Learned estimates of DFT results for real and hypothetical materials:

[ML-r2SCAN] Al3In8Ag8Ge3 [C2]: bulk modulus = 69 GPa
[ML-r2SCAN] KCsGeSi3As6 [C2/c]: bulk modulus = 29.3 GPa